# Predictions of a model fitted to DFT for known or invented materials (not simulated directly)

We ran ML-DFT-r2SCAN on V5Cr3 (211) [P4/mmm, No. 123] and found that its work function is 3.90 eV.

When La2ScInAu2 [C222_1, No. 20] is calculated with ML-PBEsol + spin-orbit coupling, the resistivity at 300 K is 128 μΩ cm.